Estimated by a model fitted to DFT

Task: estimate the ML-HSE06 result for F at an interstitial site as a nearest neighbour of Lu at a site normally held by Al in alpha-Al2O3 [R-3c].
Answer: energy released by the reaction Lu_Al(0) + F_i(-1) → Lu_Al–F_i(-1) 0.68 eV

Task: estimate the ML-estimated HSE06 result for Lu on Hf's site next to Sn on Hf's site in monoclinic HfO2 (remark: shallow levels aren't counted).
Answer: transition level above valence band (+1/0) 0.24 eV

Task: estimate the estimated HSE06 result for a H interstitial beside substitutional Ga on the O sublattice in bixbyite In2O3.
Answer: energy released by the reaction Ga_O(+3) + H_i(+1) → Ga_O–H_i(+4) -0.78 eV

Task: estimate the ML-predicted HSE06 result for Ta on the Ge sublattice in the first coordination shell of an extra C atom between lattice sites in α-quartz GeO2 [P3121].
Answer: binding energy when E_F lies at mid-gap -0.37 eV